the Ni6Sc5 (010) surface (space group Cmmm, No. 65) was studied in ML-RPBE, where its ΔE_H (RPBE) equals -0.66 eV. the Hf2GeTe2 (11-20) surface (space group R-3m, No. 166) was studied in ML-BEEF-vdW, on RPBE's structures, where its O adsorption energy (BEEF-vdW) equals -1.37 eV. Within ML-BEEF-vdW, on RPBE's structures, the Ga3RhSr (110) surface (space group Cmcm, No. 63) is found to have a S adsorption energy (BEEF-vdW) of -1.58 eV. The (112) surface of Ba3Nb4V6Mo3 (space group P42mc) was studied in ML-RPBE, where its ΔE_O (RPBE) equals -2.59 eV. the In3LaO6 (101) surface (space group P2/m, No. 10) was studied in ML-RPBE, where its ΔE_S (RPBE) equals 0.61 eV. Within ML-RPBE, the Bi5SnIr3 (0001) surface (space group P31m, No. 157) is found to have a ΔE_O (RPBE) of 1.29 eV. The (111) surface of IrSc2Au13 (space group I4/mmm) was studied in an ML model of the study of adsorption in HSE06+D4 (starting from r2SCAN's structures), where its ΔE_O* (HSE06+D4) equals 0.28 eV. the TiNiZnO4 (001) surface (space group P4_122, No. 91) was studied in ML-r2SCAN meta-GGA, where its NH3 adsorption energy (r2SCAN) equals -1.22 eV. Within ML-r2SCAN meta-GGA, the AlTc3Mo2W (102) surface (space group P4/nmm, No. 129) is found to have a H adsorption energy (r2SCAN) of -0.99 eV. the NbTiN2 (100) surface (space group Pmmn, No. 59) was studied in ML-r2SCAN meta-GGA, where its N adsorption energy (r2SCAN) equals -0.67 eV. Within ML-RPBE, the (10-14) surface of ScTaN2 (space group R-3m) is found to have a ΔE_H (RPBE) of -0.12 eV. Within ML-r2SCAN meta-GGA, the (010) surface of Mo5Co2Sn4 (space group Cmmm) is found to have a H2O adsorption energy (r2SCAN) of -0.20 eV.